We used a machine-learned model to estimate what the named method would give for every value below; these are not calculations or measurements. Some random noise has been added.

Surrogate HSE06 predicts the binding energy (energy released when two neutral defects form a neutral pair) for a complex of the Mo_C substitutional defect and the Cl-on-C substitution at nearest-neighbour separation in C (Fd-3m) to be 5.9 eV.
In this work, the neutral binding energy (referenced to the two isolated neutral defects, positive if pairing is favoured) for P substituting for Si and Zn at a site normally held by Si on neighbouring sites in Si3N4 (P63/m) at the surrogate HSE06 level is 5.0 eV.
We report the surrogate HSE06 neutral-pair binding energy (positive when the pair is more stable than its separate neutral parts) for monolayer WS2 containing O substituting for S and the Hf_W substitutional defect as nearest neighbours as 0.91 eV.
Question: For the nearest-neighbour configuration of a single S interstitial and Ni at a site normally held by Be in wurtzite BeO (remark: all defects neutral), what is the defect-pair binding energy in surrogate HSE06? Answer: 7.7 eV.
We consider F occupying one O site in the first coordination shell of F at a site normally held by O in Ga2O3, for which the surrogate HSE06 neutral-state binding energy is 0.0 eV.
Surrogate HSE06 | a complex of a single B interstitial and a single Li interstitial at nearest-neighbour separation in monoclinic HfO2 | defect-pair binding energy (all species neutral, positive for attraction) | about 0.2 eV
At the surrogate HSE06 level, the binding energy (drop in energy from two distant neutral defects to one neutral pair) for a complex of a vacancy on the O sublattice and a single Ag atom replacing Si at nearest-neighbour separation in HfSiO4 (I41/amd) is 7.0 eV.
According to surrogate HSE06, the neutral binding energy (referenced to the two isolated neutral defects, positive if pairing is favoured) for Cl at an interstitial site with a single Mo interstitial as its nearest neighbour in zinc-blende CdTe equals 1.7 eV.
For a defect pair in zinc-blende GaSb with Ta at a site normally held by Ga next to W substituting for Ga, we find the surrogate HSE06 neutral binding energy (referenced to the two isolated neutral defects, positive if pairing is favoured) to be 0.40 eV.
For one Zr atom in place of a host W atom as a nearest neighbour of Nb at a site normally held by W in bulk 2H-WS2, surrogate HSE06 gives the neutral-pair binding energy (positive when the pair is more stable than its separate neutral parts) as 0.02 eV.
Within surrogate HSE06, the binding energy (energy released when two neutral defects form a neutral pair) for the nearest-neighbour pair of P substituting for C and C at an interstitial site in SiC (F-43m) comes to about 0.9 eV.
With the surrogate HSE06 functional, the binding energy (cost of moving the two defects far apart, all species neutral) for rutile GeO2 with one P atom in place of a host Ge atom sitting right next to the W_i defect works out to about 1.5 eV.
We report the surrogate HSE06 binding energy (energy released when two neutral defects form a neutral pair) for the nearest-neighbour pair of a single Al atom replacing Ga and a vacant Ga site in InGaZnO4 (P2/m) as about 0.10 eV.
For the centre in bulk 2H-WSe2 resulting from the capture of a single Al interstitial by the V_W defect, the pair binding energy (neutral charge states, negative if unbound) expected from surrogate HSE06 is about 4.0 eV.
Surrogate HSE06 defect-pair binding energy for Cl occupying one O site immediately neighbouring a single Ti interstitial in rhombohedral LaAlO3 (remark: all defects neutral): about 0.0 eV.
Entry for the Pd_i defect immediately neighbouring the Cu interstitial in zinc-blende BAs: surrogate HSE06 binding energy (energy released when two neutral defects form a neutral pair) = 1.0 eV.
For one Cu atom in an interstitial position and a vacant O site in adjacent positions in the ZrSiO4 (I41/amd) lattice, the pair stabilization energy (energy saved by combining two neutral defects into a neutral complex) at the surrogate HSE06 level of theory is about 3.2 eV.
